| Crystal | Space group | Case | Theory | Result |
|---|---|---|---|---|
| Ca₂Zr₇Se₁₆ | R3̄ | at 300 K | ML-r2SCAN | heat-capacity-weighted anharmonic phonon linewidth as a percentage of frequency 3.02 |
| Ti₂₇Ga₆MoPt₉C₁₃ | P6̄m2 | - | ML-r2SCAN | electronic density of states at the Fermi level N(EF) 0.493 per eV per atom |
| TlGa₃Cl₈ | C2/m | - | ML-r²SCAN+rVV10 | cohesive energy 3.09 eV/atom |
| CeZnAsO | P4/nmm | at 300 K | ML-r2SCAN | heat capacity at constant volume (Cv) 2.07 MJ/(m³ K) |
| SrZn(CO₂)₂ | Pbca | - | ML-r2SCAN | conduction-band polaron binding energy 304 meV |
| NaAlSi₂O₆ | C2/c | (110) surface | ML-r²SCAN+U | offset of occupied surface levels above the VB edge 0.65 eV |
| BaCa₂S₃ | P3̄m1 | - | ML-HSE06 | electronic zero-frequency reflectivity R(0) 0.128 |
| Ca₂Ti₇Al₃Ni₅Pt₅ | P4̄m2 | - | ML-r2SCAN | E_form (SOC) -0.78 eV/atom |